ML-r2SCAN predicts that Ga₄ScY in Immm has a bulk modulus B_0 of 84 GPa.
ML-r2SCAN+rVV10 gives Zr₂Ce₄S₇ in P6₃/mmc a bulk modulus B_0 of 85 GPa.
ML-r2SCAN gives AuPd₃SnLa₅Ca₂ in Pm a bulk modulus B_0 of 53 GPa.
ML-r2SCAN predicts that TaMg₂Ba in Cmcm has a bulk modulus B_0 of 30.7 GPa.
ML-r2SCAN+rVV10 predicts that MoNbS in P4/nmm has a bulk modulus B_0 of 99 GPa.
ML-r2SCAN+rVV10 predicts that Bi₂Mg₅Sb₈ in C222₁ has a bulk modulus B_0 of 38.8 GPa.
ML-r2SCAN+rVV10 predicts that TbRbTeSe in R3̄m has a bulk modulus B_0 of 37.3 GPa.
ML-r2SCAN gives In₂Zn₆N in Fm3̄m a bulk modulus B_0 of 78 GPa.